Output of a DFT surrogate for known or invented materials (not first-principles results).

## RuY₂O₇ in P4/mbm
ML-r²SCAN+rVV10 results
formation energy: -2.16 eV atom⁻¹

## junction between β-Al₀.₂₅In₀.₂₅Ga₁.₅O₃ and β-Al₁.₅In₀.₅O₃ on a (2̄01) β-In₀.₂₅Ga₁.₇₅O₃ substrate
an ML model of a dielectric-dependent hybrid+SOC results
remark: this method failed a lab check
VBO (first layer − the second layer): 0.22 eV

## PdNa₄P₂S₈ in I4cm, point defect O_P
ML-DD-RSH-CAM results
remark: further charges may be stable
(1-/0) acceptor level above the valence band: 2.29 eV

## junction between strontium titanate and BiGa₀.₂₅Sc₀.₇₅O₃ on a (001) K₀.₅Ag₀.₅NbO₃ substrate
an ML model of a dielectric-dependent hybrid+SOC results
remark: this method failed a lab check
CBO (second layer − the first layer): 0.76 eV

## monoclinic strontium metasilicate (111̄)/hexagonal zinc oxide (0001)B heterojunction, coincidence cell 3
ML-r²SCAN+rVV10 with HSE06 band edges results
VBO (film − the substrate): -1.33 eV

## CuFe in Cmcm, (310)-oriented surface
ML-r²SCAN+rVV10 results
surface formation energy: 2.28 J/m^2

## MnPtOs in P21/m
ML-r2SCAN results
rigidity modulus: 116 GPa

## In0.4375Al0.375Ga0.1875As/Al0.5625Ga0.4375As0.25Sb0.75 on InP(110)
ML-HSE06+SOC results
remark: this method failed a lab check
VBO (first layer − the second layer): -0.65 eV

## LaWO4 in Cmcm
ML-r²SCAN+U and HSE06 results
static relative permittivity: 27.5

## La₄Tl₂O₇ in P1̄, (100)-oriented surface, from the bulk band edges
ML-HSE06 results
IP: 5.18 eV

## rhombohedral germanium telluride (112̄0) covered by monoclinic CaGa₄O₇ (201̄)
ML-r²SCAN+rVV10 results
remark: this method failed a lab check
work per unit area to separate the interface into two free surfaces: 0.85 J/m^2

## InRh₅Nd₂B₂ in P4/mbm
ML-r2SCAN results
free-carrier plasma frequency: 2.86 eV

## junction between In₀.₂₅Ga₀.₇₅As₀.₆₂₅P₀.₃₇₅ and aluminum arsenide on a (110) InSb substrate
ML-HSE06+SOC results
remark: this method failed a lab check
VBO (first layer − the second layer): 0.34 eV

## amorphous Al43Si31Ta20Y6 oxide
ML-r2SCAN results
remark: a learned potential made the glass
E_form: -3.05 eV atom⁻¹

## Ca12Co2Ag3Au4 in P4/mmm
ML-r2SCAN results
estimated band gap Eg: 0.00 eV

## junction between InAs₀.₉₃₇₅P₀.₀₆₂₅ and AlAs₀.₃₁₂₅Sb₀.₆₈₇₅ on a (001) AlAs₀.₂₅Sb₀.₇₅ substrate
ML-HSE06+SOC results
remark: this method failed a lab check
VBO (first layer − the second layer): -0.07 eV